Output of a DFT surrogate for real and hypothetical materials (not calculations):

## Au1 Ga1 P1 Y2 (space group No. 11)
ML-r2SCAN+rVV10 results
permittivity at 633 nm (ε1): 2.9

## Mg1 Se2 Sn1 (space group No. 123)
ML-r2SCAN+rVV10 results
permittivity at 633 nm (ε1): 14.3